Ta2Fe2Ru2GaAl [P-4m2, #115] by ML-HSE06 => estimated direct gap E_g^dir 0.97 eV